# Neural-network predictions for materials that may not exist (not simulated directly)

Calculations on Li4Y3RhO8 (#166) with ML-r²SCAN+U shifted to the HSE06 gap yield a long-wavelength index of refraction of 1.97.

Calculations on a neutral Te vacancy in YbAlTe3 (Pnnm) with ML-HSE06+D3 yield a change in net magnetic moment per vacancy of 0.002 μB.

With ML-DFT-r2SCAN, we obtain for Pd6AuP (#71) an imaginary relative permittivity (2nk) at 633 nm of 18.2.

With ML-DFT-r2SCAN, we obtain for P4NiAu (#31) an interband ε2 at 0.5 eV of 28.2.